HfSnSeS [No. 1] by ML-HSE06 hybrid DFT -> estimated energy gap 0.0 eV
Rb₄Pb₃Sn [No. 162] by ML-HSE06 hybrid DFT -> estimated energy gap 0.6 eV